compound; space group; functional; result
Zr6H12FeN8O8; P-1; ML-r²SCAN+rVV10 and r²SCAN; Fröhlich coupling constant α for electrons 3.8
Mg6GaSnPd4; C2/m; ML-r²SCAN; imaginary part of the interband dielectric function at 1.5 eV 22.8